Estimated by a model fitted to DFT

- MgPd(100) [Pm-3m] grown on GeSb₂Te₄(0001) [R-3m]: ML-predicted r²SCAN+rVV10 (remark: this method failed a lab check: work of separation) work of separation 1.34 J/m²
- P-3m1 PtTe2(0001) on I4/mmm SnF4(001): ML-predicted r²SCAN+rVV10 (remark: this method failed a lab check: work of separation) work of separation 0.24 J/m²
- Al(111) [Fm-3m] grown on LaTe(100) [Fm-3m]: ML-predicted r²SCAN+rVV10 work of separation 1.11 J/m²
- Nb₆C₅(021) [C2/m] grown on CoPt(001) [P4/mmm]: ML-predicted r²SCAN+rVV10 work of separation 3.69 J/m²